Approximate values: calculated results with some random noise added.

For the unrelaxed work of separation for a crystalline RuV gate on a-Al2O3, with 2 interfacial O atoms per nm² (remark: a learned potential made the glass), the approximate r²SCAN value is about 2.25 J/m².
In the case of a Ti3Ta gate on a-Al2O3 (remark: a learned potential made the glass), the unrelaxed work of separation from approximate r²SCAN is about 3.78 J/m².
Going by approximate r²SCAN+rVV10, the unrelaxed work of separation for monolayer ZrS2 in contact with graphite should be 0.89 J/m².
Note on a crystalline WZrN2 gate on a-ZrO2, with 4.5 interfacial O atoms per nm² (remark: a learned potential made the glass): unrelaxed work of separation with approximate r²SCAN is 4.87 J/m².
Note on monolayer GaTe in contact with Cd(0001): unrelaxed work of separation with approximate r²SCAN+rVV10 is about 0.3 J/m².
